Approximate values from a learned model for materials that may not exist

Formula & Space group & Functional & Remark & Result \\
\hline
bilayer BaCNSCl(As2O) & - & ML-r²SCAN+rVV10 & this method failed a lab check & work of separation 0.32 J/m^2 \\
Ti3Ir on AlGaN2(10-10) & - & ML-r²SCAN & - & interfacial energy -0.4 J/m^2 \\
Pa$\bar{3}$ SrN$_{2}$O$_{6}$ (110) deposited on I$\bar{4}$ Cu$_{2}$ZnSnS$_{4}$ (100) & - & ML-r²SCAN+rVV10 with HSE06 band edges & - & valence band lineup (film measured from the substrate) -3.5 eV \\
Sc$_{2}$Al$_{3}$V$_{6}$Pd$_{25}$Ru$_{2}$ & R$\bar{3}$m & ML-r²SCAN & - & Drude plasma energy ħΩ_p 2.3 eV \\